Surrogate-model predictions

| Crystal | Theory | Remark | W_sep [J/m2] |
|---|---|---|---|
| cubic C(111) covered by cubic BaMoO3(111) | surrogate r2SCAN+rVV10 | this method failed a lab check: work of separation | 3.7 |
| cubic GaAs(110) covered by hexagonal Cd(0001) | surrogate r2SCAN+rVV10 | this method failed a lab check: work of separation | 0.7 |
| tetragonal MoSi2(110) covered by cubic MgAg(111) | surrogate r2SCAN+rVV10 | - | 2.4 |
| hexagonal Tm(0001) covered by cubic PtAl(111) | surrogate r2SCAN+rVV10 | - | 4.1 |